A fitted model's guesses for known or invented materials (not simulated directly):

TiO2-doped GeO2 glass (8 mol% TiO2)
functional: ML-r²SCAN
remark: a learned potential made the glass
form. energy: -2.17 eV per atom

S66As29Sb5 glass
functional: ML-r2SCAN+D3
remark: a learned potential made the glass
form. energy: -0.05 eV per atom

Te52As41Ga7 glass
functional: ML-r2SCAN+D3
remark: a learned potential made the glass
form. energy: 0.06 eV per atom

amorphous Y46Si32Al22 oxynitride with 11% N
functional: ML-r²SCAN
remark: a learned potential made the glass
form. energy: -3.16 eV per atom

amorphous Se95Ti5 oxide
functional: ML-r²SCAN
remark: a learned potential made the glass
form. energy: -1.47 eV per atom

Si0.72Y0.28O1.09N0.51 glass
functional: ML-r²SCAN
remark: a learned potential made the glass
form. energy: -2.50 eV per atom

SiO2-La2O3 glass (molar ratio 76.5:23.5)
functional: ML-r²SCAN
remark: a learned potential made the glass
form. energy: -3.25 eV per atom

Te70Si19Se11 glass
functional: ML-r2SCAN+D3
remark: a learned potential made the glass
form. energy: 0.01 eV per atom

S46Ga29Si12Te8Sb5 glass
functional: ML-r2SCAN+D3
remark: a learned potential made the glass
form. energy: -0.53 eV per atom

amorphous Ge55Si45
functional: ML-r2SCAN+D3
remark: a learned potential made the glass
form. energy: -0.35 eV per atom

Ge48Se39Te6Sb4Si3 glass
functional: ML-r2SCAN+D3
remark: a learned potential made the glass
form. energy: -0.07 eV per atom

Y2O3-Al2O3-SiO2 glass (molar ratio 32.5:30.1:37.4)
functional: ML-r²SCAN
remark: a learned potential made the glass
form. energy: -3.37 eV per atom

amorphous Si64Sr29Ti7 oxynitride with 22% N
functional: ML-r²SCAN
remark: a learned potential made the glass
form. energy: -2.63 eV per atom

amorphous Si57Y37Sc6 oxynitride with 12% N
functional: ML-r²SCAN
remark: a learned potential made the glass
form. energy: -3.05 eV per atom

Te32Ge28Sb19Ga12Se9 glass
functional: ML-r2SCAN+D3
remark: a learned potential made the glass
form. energy: -0.06 eV per atom

Si0.77Ta0.13Ti0.1O1.71N0.23 glass
functional: ML-r²SCAN
remark: a learned potential made the glass
form. energy: -2.66 eV per atom

Te81Si14S5 glass
functional: ML-r2SCAN+D3
remark: a learned potential made the glass
form. energy: 0.04 eV per atom

Al2O3-SiO2-Y2O3 glass (molar ratio 56.3:41.3:2.4)
functional: ML-r²SCAN
remark: a learned potential made the glass
form. energy: -3.09 eV per atom

Si0.62Y0.22Al0.1La0.06O1.55N0.17 glass
functional: ML-r²SCAN
remark: a learned potential made the glass
form. energy: -2.97 eV per atom

Se39S31Ga19Te11 glass
functional: ML-r2SCAN+D3
remark: a learned potential made the glass
form. energy: -0.24 eV per atom

amorphous As79Te21
functional: ML-r2SCAN+D3
remark: a learned potential made the glass
form. energy: 0.11 eV per atom

Ta2O5-SiO2-Y2O3 glass (molar ratio 43.1:46.2:10.8)
functional: ML-r²SCAN
remark: a learned potential made the glass
form. energy: -3.05 eV per atom

Ga2O3/Sc2O3-doped La2O3 glass (19 mol% Ga2O3 and 3 mol% Sc2O3)
functional: ML-r²SCAN
remark: a learned potential made the glass
form. energy: -3.22 eV per atom

amorphous Si67La33 oxynitride with 33% N
functional: ML-r²SCAN
remark: a learned potential made the glass
form. energy: -2.54 eV per atom